Estimated by a model fitted to DFT

| Crystal | Functional | Remark | Work of separation [J/m²] |
|---|---|---|---|
| tetragonal GeO2(100) covered by monoclinic HfSe3(001) | estimated r2SCAN+rVV10 | - | 0.24 |
| I4/mcm Cr5B3(112) on R-3m MoB2(10-14) | estimated r2SCAN+rVV10 | - | 5.55 |
| Na(110) on TiSi2(001) (C49 structure) | estimated r2SCAN+rVV10 | this method has passed no lab check, and failed one on pairs that react | 1.03 |
| tetragonal CuAlSe2(110) covered by tetragonal CdZnTe2(100) [zincblende (110)] | estimated r2SCAN+rVV10 | - | 0.36 |